Cmcm ZrSi(001) on P42/mnm CrO2(110) by ML-r2SCAN+rVV10 (remark: this method failed a lab check) → interface separation energy 3.6 J/m^2
La₂O₂Te (101) (I4/mmm) on La₂O₃ (0001) (P3̄m1) by ML-r2SCAN+rVV10 (remark: this method failed a lab check) → interface separation energy 0.8 J/m^2